Approximate values from a learned model for possibly hypothetical materials (not calculations)

Q: What does ML-r2SCAN with hybrid band edges give for the amorphous GeSrO₃/WSe₂ monolayer insulator-semiconductor interface (remark: a learned potential made the glass; this method failed a lab check)?
A: The electron barrier height is 1.7 eV.

Task: estimate the ML-r2SCAN with hybrid band edges result for the amorphous Sc₀.₇Mg₀.₃O₁.₃₅/GaAs insulator-semiconductor interface (remark: a learned potential made the glass; this method failed a lab check).
Answer: electron barrier height 2.0 eV